Crystal  Symmetry  Case  Theory  Remark  Donor level (+/0) above E_v [eV]
ZnAl2O4  Fd-3m  N on O's site  ML-r2SCAN with HSE06 band edges  further charges may be stable  1.30
Ca3MoN4  Pmn21  Pd on Ca's site  ML-HSE06  further charges may be stable  0.90